Surrogate-model predictions for real and hypothetical materials

TaNi3 on InAlP2(001); ML-r2SCAN; interface energy: 0.66 J/m²
V₂AlC/BP(001) contact; ML-r2SCAN; interface energy: 1.05 J/m²
ScPd₃/ZnS(110) contact; ML-r2SCAN; interface energy: 0.29 J/m²
Rh₂Si/ZnO(0001̄) contact; ML-r2SCAN; interface energy: 0.89 J/m²
Co2Si on N-terminated diamond(110); ML-r2SCAN; interface energy: 5.07 J/m²
NbB₂/AlN(0001̄) contact; ML-r2SCAN; interface energy: 1.79 J/m²
Cr₃Ge/6H-SiC(0001) contact; ML-r2SCAN; interface energy: 2.49 J/m²
TaRh₃/diamond(110) contact; ML-r2SCAN; interface energy: 4.39 J/m²
YTe/AlN(0001̄) contact; ML-r2SCAN; interface energy: 1.31 J/m²
Ta₂Ni/CdTe(110) contact; ML-r2SCAN; interface energy: 1.12 J/m²
IrSi/BeTe(001) contact; ML-r2SCAN; interface energy: 1.62 J/m²
Y₃Si₅/c-BN(110) contact; ML-r2SCAN; interface energy: 2.80 J/m²
AuPb2 on N-terminated diamond(110); ML-r2SCAN; interface energy: 5.07 J/m²
Ti₃Pd₅/6H-SiC(0001) contact; ML-r2SCAN; interface energy: 1.50 J/m²
ZrZn/AlN(0001̄) contact; ML-r2SCAN; interface energy: 1.86 J/m²
BePd/Ge(001) contact; ML-r2SCAN; interface energy: 0.81 J/m²